Formula; Space group; Case; Theory; Remark; Result
Si-Al-Ti-O glass (cation ratio Si:Al:Ti = 58:37:5); -; -; ML-DFT (r2SCAN); a learned potential made the glass; energy of formation per atom -3.0 eV/atom
La3Sc5O12; Ia-3d; O migration by the vacancy mechanism, charge: -2, path: the easiest; ML-r²SCAN on a learned potential's paths; -; E_m 0.6 eV
InLa3Te6; No. 146; vacancy on the In sublattice, in the growth limit that most favours this defect; ML-r²SCAN with HSE06 band edges; further charges may be stable; formation energy (E_F = E_g/2) 1.5 eV
NaAlO2; Pna21; -; ML-hybrid DFT (HSE06); -; high-frequency relative permittivity 2.4
Ag2ScGaSe4; Pmn21; at 300 K; ML-r²SCAN+rVV10; -; k_L (no isotope scattering) 0.5 W/m·K
CrNiRh2; Pmmm; (012) surface; ML-DFT (r2SCAN); -; workfunction 4.7 eV
Ag5AuZn2; No. 55; (011)-oriented surface; ML-DFT (r2SCAN); -; E_ads of CO (r2SCAN) -0.4 eV
TiB on β-Ga2O3(100); -; -; ML-r²SCAN with HSE06 band edges; this method failed a lab check; electron injection barrier 0.0 eV
Ag7Cl8Cs8I6Rb; No. 2; -; ML-r²SCAN+rVV10; -; hole effective mass 4 m_e
Al (001) bonded to ZrC (001) (rock salt type); -; -; ML-r²SCAN+rVV10; this method failed a lab check; ideal work of separation 2.2 J/m^2
O2Ti; No. 61; O-site I, in the growth limit that most favours this defect; ML-r²SCAN with HSE06 band edges; further charges may be stable; formation energy (E_F = E_g/2) 1.9 eV
cubic Na2Se (111)/cubic RbI (100) stack; -; -; ML-r²SCAN+rVV10; this method failed a lab check; ideal work of separation 0.3 J/m^2
cubic SrO (100) covered by cubic LaB6 (111), coincidence cell 2; -; -; ML-r²SCAN+rVV10 with HSE06 band edges; this method failed a lab check; electron injection barrier 1.6 eV
CaK2Te4Zr; No. 1; neutral vacancy on the Te sublattice, Te-rich conditions; ML-r²SCAN+rVV10; -; ΔE_f 3.5 eV
Au2Na10P2S5Zn2; No. 2; -; ML-r²SCAN+rVV10; -; hole effective mass 1.2 m_e
BaCN8Th4Zn; No. 63; -; ML-DFT (r2SCAN); -; estimated energy gap 1.4 eV
CoCr4O8Tm; No. 216; -; ML-r²SCAN+U; -; bulk modulus 191 GPa
S2SbY4; No. 63; (130)-oriented surface; ML-r²SCAN+rVV10; -; workfunction 3.1 eV
NbZnGa; Amm2; (211) surface; ML-DFT (r2SCAN); -; surface energy σ 1.9 J/m^2
CrN2Na; No. 38; -; ML-DFT (r2SCAN); -; estimated energy gap 0.0 eV
orthorhombic KNbO3 (010) on a perovskite SrBiO3 (10-1) substrate; -; -; ML-r²SCAN+rVV10 with HSE06 band edges; -; valence band offset (KNbO3 relative to SrBiO3) -1.8 eV
I23 Bi12SiO20(100) on Pnma SrCO3(100); -; -; ML-r²SCAN+rVV10; this method failed a lab check; ideal work of separation 0.7 J/m^2
interface of AlSb with InAlP (In content 50%), pseudomorphic on GaAs(001); -; -; ML-HSE06 with spin–orbit coupling; this method failed a lab check; valence band offset (AlSb relative to In0.5Al0.5P) 1.5 eV
Na (110) bonded to GeO2 (100) (rutile structure); -; -; ML-r²SCAN+rVV10 with HSE06 band edges; -; electron injection barrier -0.3 eV